Surrogate-model predictions

Within ML-estimated r2SCAN+rVV10, SrPd<sub>2</sub>(111) (Fd-3m)/Na<sub>2</sub>Se(111) (Fm-3m) (remark: this method failed a lab check: work of separation) is found to have a separation work of 0.79 J/m^2. LiGa(111) (Fd-3m)/InTe(111) (Fm-3m) was studied in ML-estimated r2SCAN+rVV10, where its separation work equals 1.2 J/m^2. Cmcm SrSn(010) on Pm-3m HoTl(100) was studied in ML-estimated r2SCAN+rVV10, where its separation work equals 1.32 J/m^2. Hf<sub>3</sub>AlN(010) (Cmcm)/CaSnO<sub>3</sub>(10-14) (R-3) was studied in ML-estimated r2SCAN+rVV10 (remark: this method failed a lab check: work of separation), where its separation work equals 3.34 J/m^2.